GaLiI4 [I-4]
functional: ML-r2SCAN+rVV10
formation energy from the elements: -0.8 eV per atom

TlK2Rb3Cl6 [C2/m]
functional: ML-r2SCAN+rVV10
effective mass of holes: 6 m_e

pyrochlore Ti2Sm2O7(1 0 0) surface
functional: ML-GGA-PBEsol
surface energy per unit area: 1.4 J/m^2

interface between VPt3 and N-terminated diamond (001)
functional: ML-r2SCAN with HSE06 band edges
remark: this method failed a lab check
n-SBH: 3.3 eV

amorphous Al2O3–Nb2O5–Sc2O3 (63 mol% Al2O3, 31 mol% Nb2O5, 6 mol% Sc2O3)
functional: ML-r2SCAN+rVV10
remark: a learned potential made the glass
energy of formation ΔE_f: -3.1 eV per atom

LiY2CuSe4 [R3m], (11-20) surface, from the bulk band edges
functional: ML-HSE
valence band maximum below the vacuum level: 5.3 eV

lanthanum scandate/Sr0.5Ba0.5TiO3 heterojunction grown on BaHf0.25Ge0.75O3(001)
functional: an ML model of a dielectric-dependent hybrid with spin–orbit coupling
remark: this method failed a lab check
ΔE_v (LaScO3 relative to Ba0.5Sr0.5TiO3): -0.3 eV

interface between LaGa2 and aluminum nitride (10-10)
functional: ML-r2SCAN with HSE06 band edges
remark: this method failed a lab check
n-SBH: 2.5 eV

lead iodide monolayer supported on graphite
functional: ML-r2SCAN+rVV10
work of adhesion W_adh for rigid separation: 0.2 J/m^2

AlOF [Fddd], (011) surface, from the bulk band edges
functional: ML-HSE
valence band maximum below the vacuum level: 10.4 eV

Ho2Er6Se9S3 [Pnma]
functional: ML-r²SCAN
remark: without LO-TO splitting
ω_max(Γ): 306 cm⁻¹

Mg2BaAs2 [P-3m1], O replacing As (O(As))
functional: ML-HSE
remark: further charges may be stable
(+1/0) charge transition level above the VBM: 1.5 eV

CsIn(SO4)2 [P-3], interstitial O
functional: ML-HSE
remark: further charges may be stable
(0/−1) charge transition level above the VBM: 3.5 eV

interface between chromium and cadmium telluride (110)
functional: ML-r²SCAN
interfacial energy: 1.8 J/m^2

AlGaO3 [Pnma], neutral O vacancy, O-rich
functional: ML-r²SCAN
defect formation enthalpy ΔH_f: 5.8 eV

GaN/Mg0.25Cd0.125Zn0.625O on In0.375Al0.625N(10−10)
functional: ML-HSE06 with spin–orbit coupling
remark: this method failed a lab check
ΔE_v (GaN relative to Mg0.25Cd0.125Zn0.625O): 0.2 eV

Pd2Ge on BAs(001)
functional: ML-r²SCAN
interfacial energy: 0.9 J/m^2

Nb2SrBa3O9(0001) surface [P63/m], from the bulk band edges
functional: ML-HSE
valence band maximum below the vacuum level: 4.1 eV

amorphous P0.6Hf0.4O1.4Cl0.6 on GaN
functional: ML-r2SCAN with hybrid band edges
remark: a learned potential made the glass; this method failed a lab check
CBO (P0.6Hf0.4O1.4Cl0.6 relative to GaN): 3.3 eV

ZnIrTi [P-3m1]
functional: ML-r²SCAN
Drude plasma frequency: 3.1 eV

trinickel phosphide (101)/tungsten diselenide (0001)
functional: ML-r2SCAN+rVV10
remark: this method failed a lab check
work of separation: 1.0 J/m^2

HfNiGeO4 [Imma]
functional: ML-r2SCAN+U
remark: without LO-TO splitting
ω_max(Γ): 697 cm⁻¹

antimonene monolayer supported on gold (100)
functional: ML-r2SCAN+rVV10 with HSE06 band edges
remark: this method failed a lab check
n-SBH: 0.8 eV

AuH3 [P-1]
functional: ML-r2SCAN+rVV10
bulk modulus B_0: 21 GPa

BaV3NS4 [P21], (100) surface, from the bulk band edges
functional: ML-r²SCAN
valence band maximum below the vacuum level: 3.4 eV

Sr3GeO5 [P1]
functional: ML-r²SCAN
formation energy from the elements: -2.8 eV per atom

amorphous Si53Zn47 oxide
functional: ML-r2SCAN+rVV10
remark: a learned potential made the glass
energy of formation ΔE_f: -2.4 eV per atom

t-HfO2 (001) deposited on lithium cobalt oxide (10-14)
functional: ML-r2SCAN+rVV10 with HSE06 band edges
ΔE_v (HfO2 relative to LiCoO2): -1.5 eV

Bi6Al3Mg2SbN12(1 0 0) surface [Cmc21]
functional: ML-r²SCAN
valence band maximum below the vacuum level: 4.5 eV

iridium (111)/rutile-type magnesium fluoride (110) stack
functional: ML-r2SCAN+rVV10
remark: this method failed a lab check
work of separation: 0.6 J/m^2

B2MnSO6 [Fm-3m]
functional: ML-r2SCAN+U
effective mass of holes: 4 m_e

TiHgO3 [C2/m]
functional: an ML model of an optimally tuned hybrid with spin-orbit coupling
predicted bandgap energy: 3.7 eV